Surrogate-model predictions

According to ML-estimated r2SCAN+rVV10, Cu(111) on LiYF4(101) (scheelite structure) (remark: this method failed a lab check: a work of adhesion's change between two substrates) has a work of separation of 0.43 J/m². At the ML-estimated r2SCAN+rVV10 level, a film of cubic BaNbO3(100) on cubic Pd13Te3(100) shows a work of separation of 1.98 J/m². At the ML-estimated r2SCAN+rVV10 level, a film of orthorhombic BaSi2O5(100) on trigonal BaMg2As2(0001) shows a work of separation of 0.69 J/m². At the ML-estimated r2SCAN+rVV10 level, a film of trigonal NiTe2(0001) on body-centered tetragonal In(110) shows a work of separation of 0.7 J/m². According to ML-estimated r2SCAN+rVV10, a film of cubic Fe(110) on cubic Sc3InN(110) has a work of separation of 2.54 J/m². At the ML-estimated r2SCAN+rVV10 level, Pnma IrSi(011) on Pnma Ni2Si(100) shows a work of separation of 3.38 J/m². At the ML-estimated r2SCAN+rVV10 level, a film of δ-NbN(100) on trigonal SrMg2As2(0001) (remark: this method failed a lab check: work of separation) shows a work of separation of 1.13 J/m². According to ML-estimated r2SCAN+rVV10, a film of cubic Fe(111) on cubic AcH2(111) has a work of separation of 2.8 J/m².